Formula & Functional & Remark & Predicted E$_g$ (Tauc) [eV] \\
\hline
non-crystalline SiO$_2$–Al$_2$O$_3$–TiO$_2$–B$_2$O$_3$ (60.6 mol% SiO$_2$, 15.8 mol% Al$_2$O$_3$, 18.2 mol% TiO$_2$, 5.5 mol% B$_2$O$_3$) & ML-r2SCAN with HSE06's shift & a learned potential made the glass; this method failed a lab check & 4.6 \\